Estimated by a model fitted to DFT

Calculations on interstitial vanadium diffusion in polar orthorhombic hafnium oxide in #29 (+3 charge state) with ML-estimated r2SCAN yield a migration barrier of 2.63 eV.